Estimated by a model fitted to DFT

| formula | space group | system | theory | remark | result |
|---|---|---|---|---|---|
| alpha-Al2O3 | - | vanadium at an interstitial site neighboring a Mg substitutional on Al | ML-estimated HSE | shallow levels aren't counted | ε(+1/0) − E_v 4.67 eV |
| C | Fd-3m, cubic | Co–Sn defect pair (Co(i)–Sn(C)) | ML-HSE | shallow levels aren't counted | ε(+1/0) − E_v 3.63 eV |
| wurtzite ZnO | - | Co–Cu defect pair (Co(i)–Cu(Zn)) | ML-HSE | shallow levels aren't counted | ε(+1/0) − E_v 1.93 eV |
| Hf1 O2 | Pca2_1, orthorhombic | Nb–N defect pair (NbHf–NO) | ML-HSE | shallow levels aren't counted | ε(−3/−4) − E_v 5.86 eV |
| wurtzite GaN | P63mc | Zr on Ga's site next to interstitial Cr | ML-predicted HSE | shallow levels aren't counted | ε(+3/+2) − E_v 1.1 eV |
| monoclinic Ga2O3 | - | Zr–La defect pair (ZrGa–LaGa) | surrogate HSE | shallow levels aren't counted | ε(+2/+1) − E_v 0.32 eV |
| tungstenite (WS2) | P6_3/mmc, hexagonal | Fe–vacancy defect pair (Fe(i)–V(S)) | ML-predicted HSE | shallow levels aren't counted | ε(+1/0) − E_v 0.67 eV |
| periclase (MgO) | - | Y–Mn defect pair (YMg–MnMg) | estimated HSE | shallow levels aren't counted | ε(+1/0) − E_v 5.19 eV |
| rhombohedral perovskite LaAlO3 | - | Sn–B defect pair (SnLa–BLa) | ML-estimated HSE | shallow levels aren't counted | ε(+2/+1) − E_v 0.42 eV |
| diamond cubic Si | Fd-3m | Se on Si's site next to interstitial Cu | estimated HSE | shallow levels aren't counted | ε(+2/+1) − E_v 0.11 eV |
| zinc-blende ZnSe | F-43m | F on Se's site next to Si on Se's site | ML-estimated HSE | shallow levels aren't counted | ε(+1/0) − E_v 0.79 eV |
| bixbyite In2O3 | Ia-3, cubic | Mo–Cu defect pair (MoIn–CuIn) | ML-HSE | shallow levels aren't counted | ε(+1/0) − E_v 2.22 eV |
| hexagonal La2O3 | P-3m1 | Ta on La's site next to a vacancy of O | ML-HSE | shallow levels aren't counted | ε(+3/+2) − E_v 3.92 eV |
| w-AlN | - | Hf–Cd defect pair (HfAl–CdAl) | estimated HSE | shallow levels aren't counted | ε(+1/0) − E_v 0.44 eV |
| monoclinic ZrO2 | P21/c | B on Zr's site next to interstitial H | ML-predicted HSE | shallow levels aren't counted | ε(+2/+1) − E_v 0.57 eV |
| α-quartz SiO2 | P3221 | F on O's site next to interstitial N | ML-HSE | shallow levels aren't counted | ε(+1/0) − E_v 1.34 eV |